Learned estimates of DFT results for real and hypothetical materials.

Mg2Zn4Po3O12 (Fd-3m)
functional: ML-r2SCAN shifted to the HSE06 gap
energy at which direct absorption first reaches 10 per micrometre: 4.1 eV

RbTi(CrO4)2 (P2_1)
functional: ML-r2SCAN+U shifted to the HSE06 gap
energy at which direct absorption first reaches 10 per micrometre: 2.1 eV

Sr3O2F2 (P2_1/c)
functional: ML-r2SCAN shifted to the HSE06 gap
energy at which direct absorption first reaches 10 per micrometre: 5.6 eV

Rb3PaO4 (Cmmm)
functional: ML-r2SCAN shifted to the HSE06 gap
energy at which direct absorption first reaches 10 per micrometre: 5.6 eV

Sr2Al2InAuS7 (P1)
functional: ML-r2SCAN shifted to the HSE06 gap
energy at which direct absorption first reaches 10 per micrometre: 3.8 eV

BiNiO3 (P21/m)
functional: ML-r2SCAN+U shifted to the HSE06 gap
energy at which direct absorption first reaches 10 per micrometre: 2.0 eV

CsTiPSe5 (P-1)
functional: ML-r2SCAN+rVV10 shifted to the HSE06 gap
energy at which direct absorption first reaches 10 per micrometre: 2.1 eV

Ba3GeTe4 (Pmn2_1)
functional: ML-r2SCAN+rVV10 shifted to the HSE06 gap
energy at which direct absorption first reaches 10 per micrometre: 2.7 eV

Ac2PH3 (C2/m)
functional: ML-r2SCAN shifted to the HSE06 gap
energy at which direct absorption first reaches 10 per micrometre: 2.4 eV

RbLi2Ga3S3O3 (Pna2_1)
functional: ML-r2SCAN shifted to the HSE06 gap
energy at which direct absorption first reaches 10 per micrometre: 5.0 eV

NiGaF5 (Pmc21)
functional: ML-r2SCAN shifted to the HSE06 gap
energy at which direct absorption first reaches 10 per micrometre: 7.4 eV

NdAlGeO5 (C2/c)
functional: ML-r2SCAN shifted to the HSE06 gap
energy at which direct absorption first reaches 10 per micrometre: 6.7 eV

Fr2BaCaSb2 (Pmc2_1)
functional: ML-r2SCAN+rVV10 shifted to the HSE06 gap
energy at which direct absorption first reaches 10 per micrometre: 2.2 eV

FeAs5(SbO4)6 (P1)
functional: ML-r2SCAN+U shifted to the HSE06 gap
energy at which direct absorption first reaches 10 per micrometre: 4.0 eV

Na3CaMg3InF14 (R-3m)
functional: ML-r2SCAN shifted to the HSE06 gap
energy at which direct absorption first reaches 10 per micrometre: 8.7 eV

Y2CrCoCl12 (I4/m)
functional: ML-r2SCAN+U shifted to the HSE06 gap
energy at which direct absorption first reaches 10 per micrometre: 3.5 eV

Cs2MnH9 (P6_3/mmc)
functional: ML-r2SCAN shifted to the HSE06 gap
energy at which direct absorption first reaches 10 per micrometre: 5.7 eV

CsLiTeCl6 (P312)
functional: ML-r2SCAN shifted to the HSE06 gap + SOC
energy at which direct absorption first reaches 10 per micrometre: 3.4 eV

Ga2TeSeS (Cc)
functional: ML-r2SCAN+rVV10 shifted to the HSE06 gap
energy at which direct absorption first reaches 10 per micrometre: 3.1 eV

Ba3Pu4O12 (Im-3)
functional: ML-r2SCAN shifted to the HSE06 gap
energy at which direct absorption first reaches 10 per micrometre: 3.0 eV

Mg4CoO5 (P-1)
functional: ML-r2SCAN+U shifted to the HSE06 gap
energy at which direct absorption first reaches 10 per micrometre: 5.9 eV

Hg4As6O11 (C2/c)
functional: ML-r2SCAN+rVV10 shifted to the HSE06 gap
energy at which direct absorption first reaches 10 per micrometre: 3.7 eV

CsAuI2 (R-3m)
functional: ML-r2SCAN shifted to the HSE06 gap + SOC
energy at which direct absorption first reaches 10 per micrometre: 4.9 eV

As2H35C20N3O3 (I-4)
functional: ML-r2SCAN+rVV10 shifted to the HSE06 gap
energy at which direct absorption first reaches 10 per micrometre: 6.0 eV

Cu2PbGeSe2S2 (Fmm2)
functional: ML-r2SCAN shifted to the HSE06 gap + SOC
energy at which direct absorption first reaches 10 per micrometre: 1.8 eV

AgBa2GaSe4 (I-42m)
functional: ML-r2SCAN shifted to the HSE06 gap
energy at which direct absorption first reaches 10 per micrometre: 3.3 eV

CsLi3Sc2S5 (Cmcm)
functional: ML-r2SCAN shifted to the HSE06 gap
energy at which direct absorption first reaches 10 per micrometre: 3.7 eV

Tl3US4 (Cmmm)
functional: ML-r2SCAN+rVV10 shifted to the HSE06 gap
energy at which direct absorption first reaches 10 per micrometre: 2.3 eV

C16H18I2N2OZn (P-1)
functional: ML-r2SCAN+rVV10 shifted to the HSE06 gap
energy at which direct absorption first reaches 10 per micrometre: 3.4 eV

LiLaCl4 (P2/m)
functional: ML-r2SCAN+rVV10 shifted to the HSE06 gap
energy at which direct absorption first reaches 10 per micrometre: 6.1 eV

Tl3Nb2S11 (P2_1/c)
functional: ML-r2SCAN+rVV10 shifted to the HSE06 gap
energy at which direct absorption first reaches 10 per micrometre: 2.5 eV

LaCrF6 (C2/m)
functional: ML-r2SCAN+U+rVV10 shifted to the HSE06 gap
energy at which direct absorption first reaches 10 per micrometre: 7.9 eV